compound; space group; theory; energy offset ΔE to the next same-spin valence band [eV]
tetragonal LiTlMnBr₄; No. 82; ML-r²SCAN+U+rVV10; 0.071
NaCr5S8; Cm; ML-r2SCAN meta-GGA; 0.065
monoclinic C₁₃H₁₄MnNO₃; No. 5; ML-r2SCAN meta-GGA; 0.012
Fe11Ag2Pd9F52; Pc; ML-r²SCAN+U; 0.027
LiRuH2Cl8; C2/m; ML-r²SCAN+rVV10; 0.078
Bi2FeNb3O12; Pc; ML-r²SCAN+U; 0.005
orthorhombic MnFeGaO₄; No. 74; ML-r²SCAN+U; 0.053
monoclinic BaZnPuO₅; No. 15; ML-r2SCAN meta-GGA; 0.146